Estimates, from a fitted model

For each compound: ML-estimated E_g [electron volts]; ML-estimated thermal conductivity k [W/(m K)]; ML-estimated point of fusion [K]; ML-estimated atomic volume [Å³/atom]
ordered TlSe₀.₅S₁.₅, 1.69, 0.61, 666, 26.4
K₂GeWO₆, 3.69, 3.00, 1386, 13.95
BiI₀.₈Br₀.₂, 0.20, 0.54, 630, 38.1
Ca₂W₀.₉S₀.₁O₄, 2.74, 2.77, 1868, 13.41
Fe0.75Bi1.25S3, 0.59, 1.20, 1080, 22.7
OsP3.25In0.75, 0.69, 9.0, 1545, 16.56
Cd0.8Mg0.2Te, 1.84, 1.95, 1245, 33.4
Pt₃Rb₂O₄, 1.66, 3.68, 1293, 18.43
Sn0.8Ta0.2S2 [P63/mmc], 1.50, 1.85, 1094, 22.7
Cs₁.₉₂Cu₀.₀₈Te, 2.72, 0.58, 953, 49.4
orthorhombic Fe₃InS₂.₄Se₃.₆ [No. 36], 0.70, 2.72, 1117, 21.9
Se₀.₉Sb₀.₁, 1.62, 0.84, 560, 27.6
B₃Cd₄O₁₀Sm, 3.72, 2.12, 1517, 12.04
Cd₃YAs₃, 0.57, 2.23, 1276, 24.5
Bi2Se0.24S2.76 [Pnma], 1.14, 0.73, 1017, 25.3
NaTb₀.₀₁Rb₂Bi₀.₉₉Cl₆, 3.21, 0.51, 848, 30.6
SiHgAg₂S₄, 2.20, 0.401, 1131, 22.0
CrFeGd₂S₆, 0.70, 1.25, 1569, 19.17
GdInSe2 [Amm2], 1.07, 0.85, 1377, 27.4
cubic Sn₀.₂₅Ge₀.₇₅Se [No. 225], 0.73, 0.96, 889, 24.3
Zn₀.₉₅Ca₀.₀₅F₂, 8.12, 4.66, 1180, 11.64
RhH₄Br₃O₁₁, 2.58, 1.45, 469, 12.53
monoclinic LaSbS₂Cl₂ [No. 14], 2.52, 0.75, 937, 26.2
Er₃CrBr₃O₆, 2.60, 2.20, 1655, 17.20
GaP₀.₀₆Sb₀.₉₄, 0.72, 12.4, 961, 27.9
Ba₀.₉₇Fe₀.₀₃O, 3.39, 1.59, 1979, 20.9
DyCl₀.₁Br₀.₉O, 5.32, 2.64, 1654, 19.66
Sn₀.₇₈Ge₀.₂₂Se, 0.91, 0.86, 896, 26.0
LuO₃Sr, 3.99, 3.59, 2316, 14.57
AlTlS₂, 2.74, 1.05, 1148, 24.1
InY₄SbS₉, 1.96, 0.84, 1462, 22.4
Sr₁.₉Ca₀.₁NiWO₆, 3.16, 2.84, 2192, 12.23